According to ML-r²SCAN+rVV10, LiF(100) [Fm-3m]/GaSb(110) [F-43m] (remark: this method failed a lab check) has an ideal work of separation (W_sep) of 0.2 J/m².
According to ML-TASK, monoclinic Ca12FePd2Se9 (Cm) has an estimated E_gap of 0.8 eV.